Estimates for ideal, clean interfaces

| formula | theory | work of separation [J m-2] |
|---|---|---|
| K(110)/NdGa2(0001) interface | surrogate r2SCAN+rVV10 | 1.04 |